amorphous (SrO)0.71(Ta2O5)0.213(Y2O3)0.077
functional: ML-DFT (r2SCAN)
remark: a learned potential made the glass
formation energy: -3.17 eV/atom

rhombohedral Ga2AsP in R3m, rhombohedral, As vacancy migration, ion charge: 3, path: the easiest
functional: ML-r2SCAN on a learned potential's paths
migration barrier: 1.77 eV

K0.5Na0.5TaO3/Sr0.5Pb0.5Sn0.5Ti0.5O3 heterojunction, coherently strained to (001)-oriented BaSnO3
functional: an ML model of a dielectric-dependent hybrid+SOC
remark: this method failed a lab check
hole barrier from the first layer into the second: -0.56 eV

NiRe/SiO2 interface
functional: ML-DFT (r2SCAN)
remark: a learned potential made the glass; this method failed a lab check
effective work function: 4.32 eV

orthorhombic Ti2AlCs2BO8 in Pna2_1, orthorhombic, (010) facet
functional: ML-DFT (r2SCAN)
ionization potential: 5.67 eV

cubic MgO(100)/orthorhombic V2MoO8(010) stack
functional: ML-r2SCAN+rVV10
remark: this method failed a lab check
work of separation: 1.00 J/m²

orthorhombic CdAg2GeS4 in Pmn2_1, orthorhombic, Ga_Ge
functional: ML-DD-RSH-CAM
remark: further charges may be stable
transition level above valence band (0/-1): 0.34 eV

monoclinic Ca3SnTe4 (calcium tin telluride) in Cm, monoclinic, T = 300 K
functional: ML-r2SCAN+rVV10
isotopically pure lattice thermal conductivity: 1.72 W/(m K)